Approximate values: calculated results with some random noise added.

Our approximate DFT-HSE06 estimate of the pair binding energy (neutral defects, isolated defects minus complex) for Ga on Si's site next to S on C's site in 4H-SiC (P63mc) is about 3.6 eV.
Property: pair binding energy (neutral defects, isolated defects minus complex); system: Al on Zn's site next to a vacancy of Se in zinc-blende ZnSe (F-43m) (remark: the host may rearrange around Al_Zn–v_Se(0)); approximate DFT-HSE06 value: -0.07 eV.
Going by approximate DFT-HSE06, the pair binding energy (neutral defects, isolated defects minus complex) for the complex formed by a Be-on-B substitution and a C-on-N substitution in hexagonal BN should be -0.03 eV.
For W on In's site next to Zn on In's site in bixbyite In2O3 (Ia-3), approximate DFT-HSE06 gives the pair binding energy (neutral defects, isolated defects minus complex) as about 3.65 eV.
Turning to the complex formed by Sb on a lattice site and a Si self-interstitial in diamond cubic Si, the approximate DFT-HSE06 pair binding energy (neutral defects, isolated defects minus complex) amounts to about -0.10 eV.
As for the complex formed by a Be-on-Ga substitution and a S-on-O substitution in beta-Ga2O3, the pair binding energy (neutral defects, isolated defects minus complex) with approximate DFT-HSE06 comes out at about 0.6 eV.
The approximate DFT-HSE06 prediction for the pair binding energy (neutral defects, isolated defects minus complex) of the complex formed by a Nb-on-Ti substitution and a vacant O site in anatase (TiO2) is about -0.37 eV.
Evaluating the pair binding energy (neutral defects, isolated defects minus complex) for the complex formed by a S-on-O substitution and interstitial Li in monoclinic HfO2 (remark: some electrons of S_O–Li_i(0) may be the host's own; a level of S_O–Li_i may be missing) with approximate DFT-HSE06 gives 0.5 eV.
System: F on O's site next to interstitial H in alpha-Al2O3 (R-3c); functional: approximate DFT-HSE06; pair binding energy (neutral defects, isolated defects minus complex): 3.83 eV.
The approximate DFT-HSE06 result for the pair binding energy (neutral defects, isolated defects minus complex) of the complex formed by a Zr-on-La substitution and an O self-interstitial in A-La2O3 (remark: a level of Zr_La(0) may be missing) is about 2.4 eV.
Q: What is the approximate DFT-HSE06 pair binding energy (neutral defects, isolated defects minus complex) for the complex formed by a Si-on-La substitution and a Zr-on-La substitution in hexagonal La2O3 (P-3m1) (remark: the host may rearrange around Si_La–Zr_La(0); a level of Zr_La(0) may be missing)? A: 0.48 eV.
